Surrogate-model predictions

- 3C-SiC, Ga on Si's site next to Sb on Si's site: surrogate HSE06 association energy for Ga_Si(-1) + Sb_Si(+1) → Ga_Si–Sb_Si(0) 0.42 eV
- monoclinic HfO2, first-neighbour pair formed by one Na atom in an interstitial position and substitutional La on the Hf site: estimated HSE06 pair binding energy (La_Hf(-1) + Na_i(-1) → La_Hf–Na_i(-2)) 0.12 eV